Learned estimates of DFT results for possibly hypothetical materials.

Within ML-r2SCAN+rVV10 with HSE06 band edges, P63/mmc GaSe(0001) on P63cm YInO3(10-10) is found to have a VBO (film − the substrate) of 0.72 eV.
tetragonal Cu2HgSiTe4(001) on top of hexagonal WSe2(0001) was studied in ML-r2SCAN+rVV10 with HSE06 band edges, where its VBO (film − the substrate) equals 0.64 eV.
Within ML-r2SCAN+rVV10 with HSE06 band edges, Fm-3m Ar(111) on I-42d ZnSiAs2(110) is found to have a VBO (film − the substrate) of -5.67 eV.
P63mc CdS(11-20) on P4/nmm SnO(001) was studied in ML-r2SCAN+rVV10 with HSE06 band edges, where its VBO (film − the substrate) equals -1.46 eV.
cubic Rb2PtCl6(110) on top of tetragonal CuInS2(110) was studied in ML-r2SCAN+rVV10 with HSE06 band edges, where its VBO (film − the substrate) equals -1.93 eV.
Immm Rb2PtS2(001) on P63mc ZnS(0001)A [4H polytype] was studied in ML-r2SCAN+rVV10 with HSE06 band edges, where its VBO (film − the substrate) equals 2.94 eV.
tetragonal CaHBr(001) on top of tetragonal CaCrO4(101) was studied in ML-r2SCAN+rVV10 with HSE06 band edges, where its VBO (film − the substrate) equals -0.03 eV.
Within ML-r2SCAN+rVV10 with HSE06 band edges, hexagonal AgCoO2(10-10) on top of orthorhombic RuGa2(111) is found to have a VBO (film − the substrate) of -2.02 eV.